Estimated by a model fitted to DFT

I4/mmm TiAl3(101) on I4/mmm Y2BiO2(001) by ML-estimated r2SCAN+rVV10 -> work of separation (WoS) 2.3 J m-2